Values estimated by a neural network for materials that may not exist (not simulated directly)

formula & symmetry & theory & remark & result \\
\hline
Al(001) on CeO2(110) (fluorite structure) & - & ML-r2SCAN+rVV10 with HSE06 band edges & - & electron barrier height 0.7 eV \\
rhombohedral MgHfTe$_{3}$ & R-3 & ML-hybrid DFT (HSE06) & - & estimated VBM–CBM gap 1.1 eV \\
crystalline Mo$_{3}$WN$_{4}$/a-Al$_{2}$O$_{3}$ & - & ML-DFT (r2SCAN) & a learned potential made the glass; this method failed a lab check & gate electrode EWF 4.3 eV \\
orthorhombic Na$_{2}$Li$_{2}$Bi$_{2}$O$_{5}$ & Cmcm & ML-DFT (r2SCAN) & without LO-TO splitting & highest-frequency Γ mode without LO–TO splitting 689 cm-1 \\
tetragonal V$_{4}$TaO(100) surface & I4$_{1}$md & ML-DFT (r2SCAN) & - & E$_{surf}$ 2.6 J/m2 \\
rhombohedral BiAsO$_{3}$ & R3m & ML-r2SCAN+rVV10 & - & estimated VBM–CBM gap 3.1 eV \\
amorphous Mo52B48 oxynitride with 50% N & - & ML-DFT (r2SCAN) & a learned potential made the glass & static relative permittivity ε$_{r}$ 14 \\
amorphous Sn22Te17S40Se21 & - & ML-r2SCAN+rVV10 & a learned potential made the glass & modulus of elasticity 20 GPa \\